Approximate values: calculated results with some random noise added.

Within the approximate HSE approximation, the (+1/-1) thermodynamic transition level above the valence band edge for the complex formed by a H interstitial defect and an O vacancy (H_i–V_O) in wurtzite BeO (remark: the atom fills the vacancy) takes the value 6.9 eV.
The approximate r²SCAN number for the impurity segregation energy (interface minus bulk In0.5Al0.5As) of scandium substituted for aluminum or indium at the interface between In0.5Al0.5As and the InP(001) substrate (areal density 0.72 × 10¹⁴ cm⁻²) is -0.09 eV.
Here the E_b (isolated defects minus complex) for neutral defects for the complex formed by a native O interstitial and a native O interstitial (O_i–O_i) in m-ZrO2 (remark: O_i–O_i(0) is lower with its parts further apart) is given by approximate HSE as -0.01 eV.
The entry for indium substituted for aluminum or gallium at the interface between Al0.25Ga0.75As and the GaAs(001) substrate (areal density 1.56 × 10¹⁴ cm⁻²) records the approximate HSE impurity transfer energy from bulk GaAs to bulk Al0.25Ga0.75As as about 0.0 eV.
Approximate r²SCAN predicts the impurity-vacancy binding energy (positive for attraction) for migration of the Zr_Rh–V_Rh pair in Rh (No. 225, fcc) to be 0.15 eV.
Within approximate r²SCAN, the E(d = 4.47 Å) − E(nearest pair) for q = -4 (lowest found) for the complex formed by Sr incorporated on the Zr sublattice and C incorporated on the O sublattice (SrZr–CO) in baddeleyite (ZrO2) comes to -0.7 eV.
We consider a bilayer with MoTe2 on top of BiTeI (remark: unreliable, as it has next to no gap), for which the approximate r²SCAN+rVV10 with HSE06 band edges E_c(MoTe2) - E_c(BiTeI) is 1.2 eV.
The value we adopt for the approximate r²SCAN+rVV10 with HSE06 band edges E_v(Sc2Se3) - E_v(GaSb) of Sc2Se3 (001) grown on GaSb (110) is about -1.69 eV.
The predicted ΔE_seg per defect for a (11-22) grain boundary in ruthenium doped interstitially with sulfur at position 2, using approximate r²SCAN (Ansatz, relaxing), is 0.02 eV.
For the (0/-2) thermodynamic transition level above the valence band edge for In on Hf's site next to La on Hf's site in monoclinic HfO2 (P21/c) (remark: the host may rearrange around In_Hf–La_Hf(0)), the approximate PBE0 value is about 2.1 eV.
The short answer is that the approximate r²SCAN+rVV10 with HSE06 band edges E_v(AlSb) - E_v(HfS2) for AlSb (110) grown on HfS2 (0001) is 1.1 eV.
Within the approximate r²SCAN approximation, the E(d = 5.36 Å) − E(nearest pair) for q = +1 (lowest found) for the complex formed by an O vacancy and N incorporated on the O sublattice (VO–NO) in rhombohedral AlLaO3 takes the value 0.2 eV.
The approximate HSE value of the E_b (isolated defects minus complex) for (Se_P–V_P)^+2 formed from Se_P^+1 + V_P^+1 for the complex formed by a P vacancy and Se incorporated on the P sublattice (VP–SeP) in zinc-blende InP (No. 216) is 0.0 eV.
The (+3/+1) thermodynamic transition level below the conduction band edge that approximate HSE assigns to C on N's site next to Li on Ga's site in wurtzite GaN (P63mc) (remark: C_N–Li_Ga(+3) can rearrange into a lower defect; C_N–Li_Ga can rearrange into a lower defect) is about 2.04 eV.
The short answer is that the approximate HSE energy on the substitutional site in the interior of Si relative to the main interface site for magnesium occupying Ge or Si lattice sites at the interface of Si0.5Ge0.5 on (001)-oriented silicon (areal density 1.69 × 10¹⁴ cm⁻²) (remark: the alloy is an ordered stand-in) is about 0.49 eV.
For the E_b (isolated defects minus complex) for neutral defects of the complex formed by N incorporated on the O sublattice and Mg incorporated on the Zn sublattice (NO–MgZn) in zincite (ZnO), approximate HSE yields -0.2 eV.
For tetragonal GeO2 (100) grown on ScN (100), we find the approximate r²SCAN+rVV10 with HSE06 band edges E_c(GeO2) - E_c(ScN) to be -0.79 eV.
The impurity segregation energy (interface minus bulk In0.25Ga0.75N) obtained with approximate r²SCAN for Cu as an interstitial at the interface of In0.25Ga0.75N on GaN(0001) (0.95×10¹⁴ per cm²) is about 0.0 eV.
